Q: What does ML-DFT-r2SCAN give for LaFe2Zn9 in P6/mmm?
A: The magnetic moment per atom is 0.001 μB/atom.

Task: estimate the ML-DFT-r2SCAN result for tetragonal LaNiCoGe2 in I-4m2.
Answer: magnetic moment per atom 0.372 μB/atom